La5Bi3 (P6_3/mcm)
functional: ML-r2SCAN+rVV10, quasi-harmonic to first order
average linear CTE at room temperature (r2SCAN): 11.7 10⁻⁶/K

VP4 (C2/c)
functional: ML-DFT (r2SCAN)
orientation-averaged linear expansion coefficient α(300 K): 7.5 10⁻⁶/K

KTa(PO4)2 (C2/m)
functional: ML-r2SCAN, quasi-harmonic to first order
average linear CTE at room temperature (r2SCAN): 14.3 10⁻⁶/K

Zr5ZnAl3 (P63/mcm)
functional: ML-DFT (r2SCAN)
orientation-averaged linear expansion coefficient α(300 K): 8.5 10⁻⁶/K

Zr2Si (I4/mcm)
functional: ML-r2SCAN, quasi-harmonic to first order
average linear CTE at room temperature (r2SCAN): 7.0 10⁻⁶/K

NaF (Fm-3m)
functional: ML-r2SCAN, quasi-harmonic to first order
average linear CTE at room temperature (r2SCAN): 30.0 10⁻⁶/K

LaRh6Si3As (P-6m2)
functional: ML-r2SCAN, quasi-harmonic to first order
average linear CTE at room temperature (r2SCAN): 8.8 10⁻⁶/K

Cd2ZnO3 (Imm2)
functional: ML-r2SCAN, quasi-harmonic to first order
average linear CTE at room temperature (r2SCAN): 3.3 10⁻⁶/K

Sc6Si5 (Ibam)
functional: ML-DFT (r2SCAN)
orientation-averaged linear expansion coefficient α(300 K): 10.4 10⁻⁶/K

HfGe2 (I4/mmm)
functional: ML-DFT (r2SCAN)
orientation-averaged linear expansion coefficient α(300 K): 12.3 10⁻⁶/K

Rb2ZnGaTe4As (Pm)
functional: ML-r2SCAN+rVV10, quasi-harmonic to first order
average linear CTE at room temperature (r2SCAN): 20.9 10⁻⁶/K

ErTa3Mo4C6 (R-3)
functional: ML-DFT (r2SCAN)
orientation-averaged linear expansion coefficient α(300 K): 5.4 10⁻⁶/K

Lu15Hf5Pt4N4O12 (I4mm)
functional: ML-DFT (r2SCAN)
orientation-averaged linear expansion coefficient α(300 K): 7.5 10⁻⁶/K

TiRu7 (P-6m2)
functional: ML-DFT (r2SCAN)
orientation-averaged linear expansion coefficient α(300 K): 7.2 10⁻⁶/K

Cu6SnSb (P-6m2)
functional: ML-r2SCAN, quasi-harmonic to first order
average linear CTE at room temperature (r2SCAN): 21.1 10⁻⁶/K

In7AlP8 (F-43m)
functional: ML-r2SCAN+rVV10
orientation-averaged linear expansion coefficient α(300 K): 4.5 10⁻⁶/K